1. rhombohedral CCrGe2Ti2(10-14) [R-3m]: ML-PBEsol surface formation energy 1.8 J/m2